A fitted model's guesses for materials that may not exist

Compound & Space group & Theory & Result \\
\hline
Y3InO6 & R-3 & ML-HSE06, on the structure from r²SCAN+rVV10 & high-frequency dielectric constant 3.65 \\
HfMgO$_6$Y$_2$ & Ibca, #73 & ML-HSE06 & high-frequency dielectric constant 3.55 \\
As$_2$Se$_3$Si$_3$ & P1, #1 & ML-HSE06 & high-frequency dielectric constant 7.43 \\
ordered Sr$_{0.75}$Ca$_{2.25}$WO$_6$ & P2$_1$/c, #14 & ML-HSE06 & high-frequency dielectric constant 3.83 \\
Ga$_2$O$_6$Sr$_3$ & R$\bar{3}$, #148 & ML-HSE06 & high-frequency dielectric constant 3.11 \\
GaO$_3$V & P6$_3$/mmc, #194 & ML-r²SCAN+U and HSE06 & high-frequency dielectric constant 4.44 \\
AlFeGdInO$_6$ & Pmm2, #25 & ML-r2SCAN & electronic contribution to the dielectric constant from r2SCAN 4.71 \\
BeS$_4$Sb$_3$Sr$_4$TaTe$_2$ & P$\bar{1}$, #2 & ML-r2SCAN & electronic contribution to the dielectric constant from r2SCAN 9.1 \\
Pr1 S3 Si1 & P21/c & ML-r²SCAN and r²SCAN+rVV10 & high-frequency dielectric constant 6.00 \\
BaIrO$_9$TaU & P312, #149 & ML-r²SCAN and HSE06 & high-frequency dielectric constant 4.58 \\
nickel nitrate (Ni(NO$_3$)$_2$) & Pa$\bar{3}$, #205 & ML-HSE06 & high-frequency dielectric constant 2.62 \\
ordered Mg$_{0.5}$Zn$_{0.5}$Te & P$\bar{3}$c1, #165 & ML-HSE06 & high-frequency dielectric constant 7.18 \\